SiSbF6 (space group R-3); ML-DFT-r2SCAN; electron effective mass 2.9 m_0
junction between Zn0.5625Mg0.4375S0.5Se0.5 and AlAs on a (110) GaAs substrate; ML-HSE06 + spin-orbit coupling (remark: this method failed a lab check); ΔE_c (AlAs relative to Zn0.5625Mg0.4375S0.5Se0.5) 0.06 eV